hexagonal SbSiSnTi6 in No. 189 was studied in ML-r²SCAN, where its vibrational Helmholtz energy A_vib at 200 K equals 23.2 meV atom⁻¹. Within ML-r2SCAN+U+rVV10, triclinic Tl2Ga2Ni2Cl13 (thallium gallium nickel chloride) in No. 2 is found to have a spacing of the two lowest conduction bands in the spin channel of the CBM of 1.71 eV.